{"formula": "triclinic Y₃CrSe₄I₂Br₂", "sg": "P1", "xc": "ML-r2SCAN+SOC", "valence-band spin-splitting coefficient α [eV Å]": 0.140}
{"formula": "monoclinic CsRbI₂F₈", "sg": "C2/c", "xc": "ML-r2SCAN+rVV10", "average volume per atom [Å^3/atom]": 20}
{"formula": "orthorhombic Sr₃Ni₂Si₃", "sg": "Cmcm", "xc": "ML-r²SCAN", "bulk resistivity × electron mean free path [×10⁻¹⁶ Ω m²]": 20}
{"formula": "monoclinic Li₂Ag₂HgCl₆", "sg": "C2/m", "xc": "ML-r2SCAN+rVV10", "hole DOS effective mass [m_e]": 4}